Estimates, from a fitted model

For each compound: ML-estimated mean atomic volume [Å³/atom]; ML-estimated formation enthalpy [eV/atom]; ML-estimated characteristic Debye temperature [K]; ML-estimated highest optical phonon frequency [meV]
LaTiFeHgS$_{6}$ = 21.3 -1.3 255 50.1
Li$_{3}$NbS$_{3}$O = 18.78 -1.6 310 85.8
BaMnAs = 26.4 -0.9 226 27.6
Gd2MgH3RhO9 = 10.39 -2.2 421 219
MnLa$_{0.8}$Tb$_{3.2}$ITe$_{4}$ = 30.0 -1.4 177 25.8
Nb$_{3}$ClS$_{0.25}$O$_{6.75}$ (Pnma) = 15.31 -2.7 391 118
SmSi2Ru = 17.77 -0.8 376 50.8
GaSi6P5Bi5F5 = 22.4 -0.9 214 80.5
ordered Ga$_{1.5}$Al$_{0.5}$Pt = 16.47 -0.70 266 35.6
CsEuO2 = 19.74 -2.7 252 54.8
Ba$_{2}$LiReS$_{6}$ = 23.9 -1.4 220 61.0
K$_{2}$VH$_{6}$O$_{6}$ = 10.70 -1.6 375 370
Cs3IO = 39.3 -1.5 109 32.6
GaTeF$_{7}$ = 14.00 -2.4 254 84.0
GdFeMo$_{4}$O$_{7}$ = 12.17 -2.0 407 84.1
Sr2LiHoB4O10 = 11.50 -3.1 444 182
MnAlRu (Ima2) = 13.71 -0.42 442 43.8
Dy3Sb4Pd7 = 19.22 -0.9 199 22.7
Ge$_{2}$Pd$_{4}$Pb = 16.74 -0.44 218 29.6
Y$_{2}$Fe$_{7}$B$_{3}$ = 12.34 -0.31 468 68.9
Pr$_{3}$KSb$_{5}$ = 31.5 -1.0 197 22.6
NdAlS$_{3}$ = 20.3 -1.9 355 55.2
Sr6As6HO2 = 24.4 -1.5 250 122
KYNiSO$_{6}$ = 12.97 -2.3 423 146